crystal  system  functional  solution enthalpy referenced to the pure solute element [eV]
Ag  Rh in dilute solid solution  ML-r2SCAN  0.75